Estimated by a model fitted to DFT

| Compound | Functional | Work of separation [J/m^2] |
|---|---|---|
| I-43d Bi<sub>4</sub>Si<sub>3</sub>O<sub>12</sub> (100)/Fm-3m PbTe (100) | surrogate r²SCAN+rVV10 | 0.36 |